Neural-network predictions for real and hypothetical materials

ML-r²SCAN+U run on Sr₅(VO₄)₄ (space group No. 2) finished: elastic shear modulus = 30.6 GPa
ML-r²SCAN with HSE06 band edges run on SrInSnH (space group P3m1), H vacancy (remark: further charges may be stable) finished: (0/-1) defect level above the top of the valence band = 0.45 eV
ML-HSE06 run on SrVO₃F (space group No. 62), Oᵢ (remark: further charges may be stable) finished: (+1/0) defect level above the top of the valence band = 1.55 eV
ML-HSE06 run on ZnTe₂O₉ (space group No. 36) finished: ion-clamped dielectric constant = 3.45
ML-r²SCAN run on YV6Sn2Ge4 (space group P6/mmm), Ge and Y on each other's sites, charge: 0 finished: energy required to interchange two atoms on nearby lattice sites = 3.57 eV
ML-r²SCAN run on Cu2ThF8 (space group P63/m) finished: bulk elastic modulus = 73 GPa
an ML model of a learned potential run on Si–Y–O–N glass (24.7 at.% Si, 13.9 at.% Y, 43.6 at.% O and 17.8 at.% N) finished: density (d) = 3.66 g cm⁻³
ML-r²SCAN with HSE06 band edges run on NaHgB₅O₉ (space group No. 14), Hg_Na, in the growth that favours it most (remark: further charges may be stable) finished: formation energy with the Fermi level at midgap = 0.48 eV